orthorhombic Cu₂PdEr(021) slab (Cmcm) by ML-DFT-r2SCAN -> surface formation energy 1.46 J/m²
orthorhombic Cu₂GaAcSb₂As₂(110) slab (Imm2) by ML-DFT-PBEsol -> surface formation energy 0.63 J/m²
Bi2B (P-3m1), (01-11) surface by ML-vdW-DF-cx -> surface formation energy 0.33 J/m²
orthorhombic Hf₂ScSrN₄(010) slab (Imma) by ML-DFT-r2SCAN -> surface formation energy 1.03 J/m²
cubic IrMoFe₂(110) slab (Fm3̄m) by ML-DFT-r2SCAN -> surface formation energy 2.49 J/m²
tetragonal CuNd₂C₂(110) slab (I4/mmm) by ML-r²SCAN+rVV10 -> surface formation energy 1.05 J/m²
monoclinic Ac₃Ge₄(301) slab (P2₁) by ML-r²SCAN+rVV10 -> surface formation energy 0.92 J/m²
monoclinic SeO₂Cl(100) slab (Cm) by ML-r²SCAN+rVV10 -> surface formation energy 0.17 J/m²
tetragonal Y₄Pd₁₅Mn(111) slab (P4/mmm) by ML-DFT-r2SCAN -> surface formation energy 1.60 J/m²
tetragonal InCa₂LiSe₄(102) slab (I4̄2m) by ML-r²SCAN+rVV10 -> surface formation energy 0.56 J/m²
tetragonal B₆Pb₃O₂(103) slab (I4/mmm) by ML-DFT-r2SCAN -> surface formation energy 0.46 J/m²
orthorhombic Be₂₅ZrSi₆N₂₆(010) slab (Pmn2₁) by ML-DFT-r2SCAN -> surface formation energy 1.81 J/m²
tetragonal InNb₂Hf(110) slab (P4₂/mmc) by ML-DFT-PBEsol -> surface formation energy 2.04 J/m²
tetragonal Cd₄HgSe₅(130) slab (I4/m) by ML-DFT-r2SCAN -> surface formation energy 0.33 J/m²
V4Ru5Ge (P4/mmm), (001) surface by ML-DFT-r2SCAN -> surface formation energy 1.74 J/m²
cubic Hg₃Zr₃N(211) slab (Fd3̄m) by ML-r²SCAN+rVV10 -> surface formation energy 1.55 J/m²